Properties predicted by machine learning for materials that may not exist (not simulated directly):

compound & space group & method & result \\
\hline
Ni3TeO6-type SbMn$_{2}$ScO$_{6}$ & - & ML-r2SCAN+U & distance to the next conduction band of its spin 1.51 eV \\
Y$_{8}$Cu$_{2}$S & C2/m, monoclinic & ML-r²SCAN & elastic constant (C13) 37 GPa \\
Ti4Pt3In & Pmm2 & ML-r²SCAN & reflectance (dip in reflectance) 45.0 % \\
Mg$_{2}$Ni$_{2}$IrPt$_{2}$Au$_{3}$ & Cmme, orthorhombic & ML-r²SCAN & reflectance (550 nm) 61.6 % \\
LiSrBr3 & Pc & ML-r2SCAN+U & vibrational free energy (50 K) 22.5 meV/atom \\
Ba$_{2}$BeSb$_{2}$ & Cmc2$_{1}$, orthorhombic & ML-r2SCAN+rVV10 and r2SCAN & strongest infrared line's intensity 410 km/mol \\
Rh$_{2}$Yb$_{5}$Mo$_{4}$ & C2/m, monoclinic & ML-r²SCAN & interband ε2 (1.5 eV) 27.6 \\
RbNaSe & Pnma, orthorhombic & ML-r2SCAN+rVV10 & vibrational free energy (100 K) 12.8 meV/atom \\
ZnCo$_{2}$Mn$_{9}$ & P6/mmm, hexagonal & ML-r²SCAN & unscreened plasma energy of free electrons 2.72 eV \\
Ba$_{3}$Rh$_{7}$Zn$_{2}$ & R-3m, rhombohedral & ML-r²SCAN & density 9.2 g/cm³ \\
ScZrPd & P4mm, tetragonal & ML-r²SCAN & states at Fermi level 0.75 per eV per atom \\
BaPdSn$_{4}$ & Cmcm, orthorhombic & ML-r²SCAN & rms Fermi velocity 6.76 ×10⁵ m/s \\